Estimated by a model fitted to DFT

- m-hafnia, Nb(Hf)-Nb(Hf) pair: ML-hybrid DFT (HSE06) association energy (energy cost of separating the pair) for Nb(Hf)¹⁺ + Nb(Hf)¹⁺ → (Nb(Hf)–Nb(Hf))²⁺ -0.13 eV